These calculated values have been blurred a little, so none is exact

approximate HSE06 gives W hopping via vacancies in HfO2 [Pca21] (polar orthorhombic, on Hf's site, paired with a vacancy of Hf, charge -2) a migration barrier (along [1 0 0]) of 3.1 eV.